Rough figures, taken from calculations and perturbed at random

Compound & Space group & Case & Functional & Remark & Result \\
\hline
HfZrO4 & Pc & one O atom in an interstitial position next to the Ta_Hf substitutional defect, an ordered alloy & approximate HSE06 & the host may rearrange around Ta_Hf–O_i(0) & binding energy for all-neutral constituents 2.36 eV \\
m-HfO2 & - & nearest-neighbour configuration of C substituting for O and one Mg atom in place of a host Hf atom & approximate HSE06 & - & energy released by the reaction C_O(0) + Mg_Hf(-2) → C_O–Mg_Hf(-2) 0.35 eV \\
wurtzite GaN & - & Li at a Ga site paired with Sc substituting for Ga & approximate HSE06 & - & binding energy with pair and constituents neutral 0.8 eV \\
4H-SiC & - & nearest-neighbor pair of an O_i interstitial and a Sc_Si substitution & approximate HSE06 & - & energy of the +1/0 transition above the valence band top 0.6 eV \\
quartz-type GeO2 & - & nearest-neighbour configuration of Hf substituting for Ge and P on the Ge sublattice & approximate HSE06 & - & association energy for Hf_Ge(0) + P_Ge(+1) → Hf_Ge–P_Ge(+1) 0.37 eV \\
monoclinic ZrO2 & P21/c & Cl_O-H_i pair & approximate HSE06 & - & neutral-state association energy 2.21 eV \\
silicon & - & nearest-neighbor pair of a Cr interstitial and Zn at a Si site & approximate HSE06 & - & transition level above valence band (+1/0) 0.85 eV \\
bulk 2H-WS2 & - & Cl on the S sublattice next to one Mo atom in place of a host W atom & approximate HSE06 & - & binding energy (positive if they attract) (Cl_S(0) + Mo_W(0) → Cl_S–Mo_W(0)) 0.85 eV \\
hafnon, HfSiO4 & - & Y_Hf-V_O pair & approximate HSE06 & - & binding energy (positive if they attract) (Y_Hf(-1) + v_O(-2) → Y_Hf–v_O(-3)) -1.07 eV \\
bixbyite Y2O3 & - & interstitially diffusing Be carrying total charge +2 & approximate HSE06 & - & rate-limiting migration barrier (in all three dimensions) 2.55 eV \\
β-Ga2O3 & - & Sn occupying one Ga site in the first coordination shell of the N_O substitutional defect & approximate HSE06 & - & position of the +2/+1 level above the VBM 0.88 eV \\
AlAs & F-43m & interstitial Ti with charge +1, zinc-blende, unpaired electrons: 3 & approximate HSE06 & - & diffusion barrier (in all three dimensions) 2.15 eV \\
α-quartz SiO2 & - & C_Si-S_O complex & approximate HSE06 & C_Si–S_O can rearrange into a lower defect; the host may rearrange around C_Si–S_O(+2) & association energy for C_Si(+1) + S_O(+1) → C_Si–S_O(+2) 2.58 eV \\
wurtzite ZnO & - & Ag substituting for Zn next to substitutional Cl on the O sublattice & approximate HSE06 & - & transition level above valence band (+1/0) 0.99 eV \\
wurtzite AlN & P63mc & complex of carbon replacing a nitrogen atom and substitutional oxygen on the nitrogen sublattice & approximate HSE06 & - & energy of the +2/+1 transition above the valence band top -0.57 eV \\
hexagonal La2O3 & P-3m1 & vacant O site & approximate HSE06 & - & +1/0 transition level relative to the CBM (downward) 1.64 eV \\
zinc-blende boron monoarsenide & - & interstitial vanadium diffusion, neutral, unpaired electrons: 1 & approximate r²SCAN & If the spin changes on the way, to 3 unpaired electrons, the barrier in r2SCAN could be as low as 2.75 eV; If the spin changes on the way, to 3 unpaired electrons, the barrier in HSE06 could be as low as 2.60 eV & migration barrier in all three dimensions 3.02 eV \\
BN & F-43m & C on N's site next to O on N's site & approximate HSE06 & - & defect-pair binding energy for C_N(0) + O_N(+1) → C_N–O_N(+1) 0.15 eV \\
bulk 2H-MoS2 & - & interstitial K atoms in charge state +1 & approximate r2SCAN & r2SCAN's barrier changed by -0.35 eV from the smaller supercell to the larger, so it may not be converged in the cell's size & hopping barrier for long-range diffusion (within the (0 0 1) plane) 1.67 eV \\
zinc-blende ZnSe & - & In interstitial in charge state +3 & approximate HSE06 & - & migration barrier (in all three dimensions) 1.74 eV \\
zinc-blende GaAs & F-43m & Te at a site normally held by As and substitutional Si on the Ga site side by side & approximate HSE06 & - & binding energy when E_F lies at mid-gap -0.79 eV \\
bixbyite In2O3 & Ia-3 & complex of F substituting for O and a missing O atom & approximate HSE06 & - & equilibrium binding energy at the host's own trapped hole's level -0.48 eV \\
sapphire (Al2O3) & - & complex of the H_i defect and the C_O substitutional defect at nearest-neighbour separation & approximate HSE06 & C_O–H_i(+5) may not be converged; the host may rearrange around C_O–H_i(+5) & (+5/+3) level measured from the valence band maximum 0.99 eV \\